| Crystal | Space group | Method | Bulk elastic modulus [GPa] |
|---|---|---|---|
| Ta2V3Cu | P63/mmc | ML-r2SCAN | 204 |
| As2CsCuPdPt9 | Amm2 | ML-r2SCAN | 110 |
| Ir8Tc | I4/mmm | ML-r²SCAN+rVV10 | 367 |
| F7Mg3 | C2/m | ML-r2SCAN | 75 |
| CdMnO4Ti | Imma | ML-r²SCAN+U | 152 |
| SnTa14Zr | Cmmm | ML-r2SCAN | 187 |
| Ca2O7P2 | P21 | ML-r2SCAN | 71 |
| As2Li4Zn | Cc | ML-r²SCAN+rVV10 | 46.1 |
| As2Au6In | I4/mmm | ML-r²SCAN+rVV10 | 110 |
| Co3N4Ni9 | P6322 | ML-r2SCAN | 222 |
| Ca4O5Sr | I4/m | ML-r2SCAN | 110 |
| C4In3Nb6 | P-6m2 | ML-r2SCAN | 169 |
| Ca6CoPdScZn5 | Pmmn | ML-r2SCAN | 39.9 |
| C2KO2Ti3 | R-3m | ML-r2SCAN | 181 |
| ErFeP | Pnma | ML-r2SCAN | 113 |
| La4Zn3Si | Pmm2 | ML-r2SCAN | 48.3 |